KEuPd₀.₈₅Pt₀.₁₅O₃ / ML-estimated band gap E_g / 2.68 eV
Product: CuSbTe₂
ML-estimated highest optical phonon frequency: 20.7 meV